Learned estimates of DFT results for known or invented materials (not first-principles results)

Calculations on the crystalline Pd/amorphous HfO₂ interface with ML-r2SCAN meta-GGA (remark: a learned potential made the glass; this method failed a lab check) yield an effective work function of 5.17 eV.
Calculations on the Cu₃Ni/amorphous Al₂O₃ interface with ML-r2SCAN meta-GGA (remark: a learned potential made the glass; this method failed a lab check) yield an effective work function of 4.24 eV.
Calculations on the Mo/amorphous ZrO₂ interface with ML-r2SCAN meta-GGA (remark: a learned potential made the glass; this method failed a lab check) yield an effective work function of 4.03 eV.
Calculations on Ta3Pb on amorphous ZrO2 with 2 O/nm² between them with ML-r2SCAN meta-GGA (remark: a learned potential made the glass; this method failed a lab check) yield an effective work function of 3.98 eV.
Calculations on PtMo on amorphous SiO2 with ML-r2SCAN meta-GGA (remark: a learned potential made the glass; this method failed a lab check) yield an effective work function of 4.56 eV.
With ML-r2SCAN meta-GGA, we obtain for the BaMo/amorphous Al₂O₃ interface (remark: a learned potential made the glass; this method failed a lab check) an effective work function of 3.28 eV.
With ML-r2SCAN meta-GGA, we obtain for the crystalline W₃Ti/amorphous HfO₂ interface, interfacial oxygen 7 nm⁻² (remark: a learned potential made the glass; this method failed a lab check) an effective work function of 4.16 eV.
With ML-r2SCAN meta-GGA, we obtain for the crystalline Mo₃TiN₄/amorphous HfSiO₄ interface, interfacial oxygen 7 nm⁻² (remark: a learned potential made the glass; this method failed a lab check) an effective work function of 5.87 eV.
With ML-r2SCAN meta-GGA, we obtain for Bi3Ag on amorphous Al2O3 (remark: a learned potential made the glass; this method failed a lab check) an effective work function of 4.31 eV.
Calculations on the crystalline Ba₃CrN₄/amorphous Al₂O₃ interface with ML-r2SCAN meta-GGA (remark: a learned potential made the glass; this method failed a lab check) yield an effective work function of 3.44 eV.
Calculations on the crystalline Zr₃Sc/amorphous Al₂O₃ interface, interfacial oxygen 7 nm⁻² with ML-r2SCAN meta-GGA (remark: a learned potential made the glass; this method failed a lab check) yield an effective work function of 3.32 eV.
With ML-r2SCAN meta-GGA, we obtain for AgTl on amorphous ZrO2 (remark: a learned potential made the glass; this method failed a lab check) an effective work function of 3.93 eV.
Calculations on the crystalline W₃Tc/amorphous ZrO₂ interface with ML-r2SCAN meta-GGA (remark: a learned potential made the glass; this method failed a lab check) yield an effective work function of 4.06 eV.
Calculations on crystalline Fe on amorphous ZrO2 with ML-r2SCAN meta-GGA (remark: a learned potential made the glass; this method failed a lab check) yield an effective work function of 4.27 eV.
With ML-r2SCAN meta-GGA, we obtain for crystalline TaRu on amorphous Al2O3 with 4.5 O/nm² between them (remark: a learned potential made the glass; this method failed a lab check) an effective work function of 4.55 eV.
Calculations on the crystalline IrPd/amorphous Al₂O₃ interface with ML-r2SCAN meta-GGA (remark: a learned potential made the glass; this method failed a lab check) yield an effective work function of 5.32 eV.